These notes report only estimates from a machine-learned model of what the named methods would give, not calculations or measurements. Some random noise has been added.

The ML-predicted r2SCAN value of the interface segregation energy (referenced to the dopant inside the semiconductor, negative if the best interface site attracts it) for the Cr_i defect sitting between the amorphous AlO1.29N0.14 film and the Si(001) surface (remark: an idealized interface; a learned potential made the glass) is 0.0 eV.
As for the Fe_i defect as a nearest neighbour of the Na-on-Be substitution in wurtzite BeO (remark: all defects neutral), the defect-defect binding energy with ML-predicted HSE06 comes out at about 7.2 eV.
The ML-predicted HSE06 data give the binding energy (neutral pair relative to its separate neutral parts, positive if bound) for SiGe, ordered as zinc blende (the real alloy is random) containing Cr on the Si sublattice and the Ni interstitial as nearest neighbours as 1.70 eV.
Note on the 1NN complex of F at a site normally held by Ge with C substituting for Ge in SiGe, ordered as zinc blende (the real alloy is random): pair stabilization energy (energy saved by combining two neutral defects into a neutral complex) with ML-predicted HSE06 is 0.9 eV.
The ML-predicted HSE06 data give the complex binding energy (sum of the two neutral formation energies minus that of the neutral pair) for the nearest-neighbour pair of Al at an interstitial site and interstitial O in HfZrO4 as 5.1 eV.
